Properties predicted by machine learning for materials that may not exist (not calculations).

ML-DD-r²SCANH with spin-orbit coupling predicts that CuInMgSe4Zn [I-4] has a bandgap difference (lowest direct − fundamental, DD-r2SCANH) of 0.000 eV.